Properties predicted by machine learning.

compound	symmetry	case	method	surface energy σ [J m⁻²]
Nb2WGa2	P4/mbm	(001) surface	ML-DFT-r2SCAN	2.59
CaNiAs2	Cmcm	(111) surface	ML-DFT-r2SCAN	0.70